# Predictions of a model fitted to DFT for known or invented materials

With ML-HSE06, on the structure from r2SCAN+rVV10, we obtain for Pb2CoWO6 [C2/m] a high-frequency dielectric constant ε_∞ of 6.1.

Calculations on the ScCo/ZnSe(001) interface with ML-r2SCAN with HSE06 band edges (remark: this method failed a lab check) yield a Schottky barrier Φ_n of 0.7 eV.

Calculations on TmCuAg8GeS8 [C2/c] with ML-DFT (r2SCAN) yield an ion-clamped dielectric constant (r²SCAN) of 8.

With ML-r2SCAN+rVV10, we obtain for SiC1.083 glass (ρ = 2.475 g/cm³) (remark: a learned potential made the glass) a ΔE_f of 0.3 eV/atom.

With ML-BEEF-vdW, on RPBE's structures, we obtain for the (010) surface of NdZr4N6 [Cmcm] an E_ads of OH (BEEF-vdW) of -1.9 eV.

With ML-r2SCAN+rVV10, we obtain for I4_1/amd Sn(101) on P6_3/m Si3N4(10-10) (remark: this method failed a lab check) an interface separation energy of 1.7 J/m2.

With an ML model of a dielectric-dependent hybrid with spin–orbit coupling, we obtain for the K0.5Ag0.5NbO3/La0.5Y0.5LuO3 heterojunction, pseudomorphic on Ba0.5Sr0.5TiO3(001) (remark: this method failed a lab check) a CBO (La0.5Y0.5LuO3 relative to K0.5Ag0.5NbO3) of 3.9 eV.

Calculations on I4_1/amd ZrSiO4(100) on a Fd-3m Ge(111) substrate with ML-r2SCAN+rVV10 with HSE06 band edges yield a VBO (ZrSiO4 relative to Ge) of -4.6 eV.